Estimated by a model fitted to DFT

ML-predicted r2SCAN+rVV10 predicts that cubic MgAg(111) on a cubic TaC(100) substrate has an interfacial work of separation of 1.7 J/m2. ML-predicted r2SCAN+rVV10 predicts that Al(111) on TaN-terminated Ta2N(−12−11) (ε-Fe2N structure) (remark: this method has passed no lab check, and failed one on pairs that react) has an interfacial work of separation of 3 J/m2. ML-predicted r2SCAN+rVV10 predicts that Al(001) on OsO2(110) (rutile structure) (remark: this method has passed no lab check, and failed one on pairs that react) has an interfacial work of separation of 3.1 J/m2. ML-predicted r2SCAN+rVV10 gives cubic Mo3Ga(110) on a tetragonal BaSe3(001) substrate (remark: this method failed a lab check: work of separation) an interfacial work of separation of 3 J/m2. ML-predicted r2SCAN+rVV10 predicts that P-6m2 NbN(10-10) on Aem2 Ta3S2(010) has an interfacial work of separation of 0.4 J/m2. ML-predicted r2SCAN+rVV10 gives F-43m AlSb(100) on I-42m Cu2CdSiTe4(001) an interfacial work of separation of 1.5 J/m2. ML-predicted r2SCAN+rVV10 gives P4/mmm K2PtCl4(001) on Fm-3m Cs2PtCl6(100) an interfacial work of separation of 0.5 J/m2. ML-predicted r2SCAN+rVV10 predicts that cubic Mo3Si(110) on an orthorhombic BaPbO3(001) substrate (remark: this method failed a lab check: work of separation) has an interfacial work of separation of 4.3 J/m2. ML-predicted r2SCAN+rVV10 gives hexagonal Re(10-10) on a SnSe(100) (Pnma) substrate (remark: this method failed a lab check: work of separation) an interfacial work of separation of 2 J/m2. ML-predicted r2SCAN+rVV10 gives orthorhombic Cu2GeTe3(121) on a hexagonal Ni3N(10-11) substrate an interfacial work of separation of 2.9 J/m2. ML-predicted r2SCAN+rVV10 predicts that rhombohedral Bi(0001) on an orthorhombic NiGe(101) substrate has an interfacial work of separation of 1.1 J/m2. ML-predicted r2SCAN+rVV10 predicts that Fm-3m Au(111) on Fm-3m YH2(111) has an interfacial work of separation of 2.1 J/m2. ML-predicted r2SCAN+rVV10 predicts that orthorhombic ScAlO3(100) on a cubic Ar(100) substrate has an interfacial work of separation of 0.2 J/m2. ML-predicted r2SCAN+rVV10 gives orthorhombic IrSi(011) on an orthorhombic IrGe(001) substrate an interfacial work of separation of 3.7 J/m2. ML-predicted r2SCAN+rVV10 predicts that bcc Nb(110) on an orthorhombic CsCuO(110) substrate (remark: this method failed a lab check: work of separation) has an interfacial work of separation of 0.4 J/m2. ML-predicted r2SCAN+rVV10 predicts that Pm-3m PaIr3(111) on P-3m1 PtSe2(0001) has an interfacial work of separation of 1.8 J/m2. ML-predicted r2SCAN+rVV10 gives I4/m Ti4O5(101) on Fm-3m Yb(111) an interfacial work of separation of 2.3 J/m2. ML-predicted r2SCAN+rVV10 gives CrB-type NiB(110) on a hexagonal SrAs(10-10) substrate (remark: this method failed a lab check: work of separation) an interfacial work of separation of 1.9 J/m2. ML-predicted r2SCAN+rVV10 predicts that Ga(010) on TaSi2(0001) (C40 structure) (remark: this method has passed no lab check, and failed one on pairs that react) has an interfacial work of separation of 2.5 J/m2. ML-predicted r2SCAN+rVV10 gives cubic Ge(100) on an orthorhombic AgCuS(110) substrate an interfacial work of separation of 1.6 J/m2. ML-predicted r2SCAN+rVV10 predicts that orthorhombic LaGaO3(001) on a trigonal Si3N4(10-10) substrate has an interfacial work of separation of 3.9 J/m2. ML-predicted r2SCAN+rVV10 predicts that cubic ZrIr3(100) on a cubic Mo3Ge(100) substrate has an interfacial work of separation of 5.3 J/m2. ML-predicted r2SCAN+rVV10 gives tetragonal Mn2Au(110) on an α-Mg3Sb2(01-11) substrate (remark: this method failed a lab check: work of separation) an interfacial work of separation of 1.3 J/m2. ML-predicted r2SCAN+rVV10 gives P-6m2 MoC(10-10) on Cmcm LaRh(111) an interfacial work of separation of 3.4 J/m2.